Estimates, from a fitted model

Columns: ML-estimated average atomic volume [Å³]; ML-estimated heat of formation [eV/atom]; ML-estimated Debye temperature [K]
ClH2MgO6RbSe2 | 15.2 -1.50 286
Yb2MoW3O12 | 12.1 -2.58 386
Mg0.89Cu0.11Ti2O5 | 11.4 -3.20 652
Ba2AsRuO6 | 13.7 -2.24 358
CCeEuH2O2 | 13.0 -1.94 317
Cu2AsH12C4Br5 | 14.7 -0.23 183
Ba5CuAgH6N3O | 17.6 -0.85 234
SrCa2CoSi2O8 | 12.9 -3.07 482
Ca2TmSbO6 | 12.9 -3.07 511
AsPt | 17.0 -0.43 196
Zn4OF6 | 11.4 -2.47 390
GdHf2 | 25 -0.12 210
Cs2CrTlF6 | 19.4 -2.84 213
AuBrO | 21 -0.10 157
SmYO3 | 14.5 -3.87 446
HgPbO3 | 14.5 -0.75 222
LaSi2Ga | 21 -0.59 338
Fe2La8O15 | 15.2 -3.37 385
Sm2Bi2S2NiO14 | 13.3 -2.08 329
NdPd2Ag | 18.8 -0.66 254
Cu2FeWO6 | 11.6 -1.54 356
Ni6Mg7F26 | 11.0 -3.10 540
Lu2GaIr5C2 | 14.2 -0.61 264
ZnZrMo3O12 | 15.9 -2.27 343
ScH9PdC5Pt2O | 10.3 -0.27 252
VPH6C2O5F | 9.4 -1.34 387
RbNa6TaO6 | 14.7 -2.12 377
CoH2Cu2P2O9 (space group No. 14) | 10.3 -1.75 447
AsBrH4O5Pb (space group No. 2) | 13.1 -1.13 236
KBaTl2PS5 | 27 -1.06 171
MnRuN9H15O11 | 9.5 -0.58 304
CeTmAlFeSi3 | 18.0 -0.71 379